These notes report only estimates from a machine-learned model of what the named methods would give, not calculations or measurements. Some random noise has been added.

As for the Mo(110)/Ta<sub>3</sub>N<sub>5</sub>(110) (pseudobrookite type) interface after the addition of boron at an areal density of 8.9 nm^-2 (remark: not checked against measurements), the relaxed separation work (lower of the values for leaving the impurity on the film or on the substrate) with ML-DFT (r2SCAN) comes out at 1.7 J/m2.
Property: stepwise interstitial binding energy; system: an interstitial aluminum atom held at a vacancy whose nearest neighbours include four B in Si (remark: all defects neutral); ML-hybrid DFT (HSE06) value: 5.2 eV.
As for a lithium–hafnium defect pair (Li_Ge–Hf_i) in zincblende Si0.5Ge0.5 (#216, ordered alloy phase), the E_bind (energy cost of separating the pair) for neutral defects with ML-hybrid DFT (HSE06) comes out at about 3.02 eV.
For the relaxed separation energy per unit area of the Tl(0001)-on-B-terminated W<sub>2</sub>B(001) (CuAl2 type) interface carrying oxygen at a dose of 6.5e14 cm^-2 (remark: this method has passed no lab check, and failed one on pairs that react), ML-r2SCAN+rVV10 yields about 0.98 J/m2.
